We used a machine-learned model to estimate what the named method would give for every value below; these are not calculations or measurements. Some random noise has been added.

The relaxed work of separation (impurity left on the energetically preferred surface) that ML-estimated r2SCAN+rVV10 assigns to the Ni(111)-on-Al2O3(11-20) (corundum structure) interface carrying 9.8 atoms/nm² of C (remark: this method failed a lab check: a work of adhesion's change between two substrates) is 0.60 J/m².
The entry for a vacancy with two Be and two C on neighbouring lattice sites in Ge (remark: all defects neutral) records the ML-estimated HSE06 overall binding energy as 1.01 eV.
Here the work of separation (relaxed, with the impurity staying on whichever surface gives the lower energy) for the In(101)/C-ended WC(0001) (tungsten carbide structure) interface after the addition of 0.43 ML of C (remark: not checked against measurements) is given by ML-estimated r2SCAN as 1.57 J/m2.
When the first-neighbour pair formed by an extra Al atom between lattice sites and a single Ru atom replacing Si in SiGe, ordered as zinc blende (the real alloy is random) is treated with ML-estimated HSE06, the pair binding strength (energy by which the neutral pair lies below its separate neutral constituents) is 2.46 eV.
Property: binding energy (cost of moving the two defects far apart, all species neutral); system: the first-neighbour pair formed by an extra Nb atom on the monolayer and one Ti atom adsorbed on the sheet in monolayer MoSe2; ML-estimated HSE06 value: about 2.88 eV.
Our ML-estimated HSE06 estimate of the cluster binding energy (isolated neutral vacancy and dopants minus the neutral cluster) for a complex of one vacancy and one As and two B on adjoining lattice sites in silicon is 3.19 eV.
The value we adopt for the ML-estimated HSE06 pair binding strength (energy by which the neutral pair lies below its separate neutral constituents) of Au substituting for Ge and one Ti atom in place of a host Ge atom side by side in Ge is 0.3 eV.
Density functional theory with ML-estimated r2SCAN puts the relaxed separation energy per unit area for the Al(111)/B-ended TaB2(0001) (aluminium diboride structure) stack with 1.7e14 atoms/cm² of F between the layers (remark: not checked against measurements) at 1.2 J/m².
For the interface between Pb(111) and V-ended 211 MAX-type V2AlC(0001) containing an amount of Zr equivalent to 1/4 ML (remark: this method has passed no lab check, and failed one on pairs that react), ML-estimated r2SCAN+rVV10 gives the relaxed separation work as about 2.6 J/m2.
For an overlayer of Rh(001) on bixbyite-type Sc2O3(110) with 7.3 atoms of Ti per square nanometre at the buried interface (remark: this method failed a lab check: a work of adhesion's change between two substrates), ML-estimated r2SCAN+rVV10 gives the film-substrate work of separation (including relaxation, with the impurity remaining on the surface where it is more stable) as 2.7 J/m2.
With exchange and correlation described by ML-estimated HSE06, the defect-pair binding energy for an extra Pd atom between lattice sites next to Y at a site normally held by Ge in SiGe (remark: all defects neutral) is 2.36 eV.
Going by ML-estimated r2SCAN, the best-site segregation energy for an interface between HfIr3 (relaxed from COD 1522740) and SiGe(110) containing Zn on the Si sublattice (remark: an idealized interface) should be -0.82 eV.
The neutral-pair binding energy obtained with ML-estimated HSE06 for Si occupying one W site paired with the F interstitial at nearest-neighbour distance in WS2 (P63/mmc) is 0.99 eV.
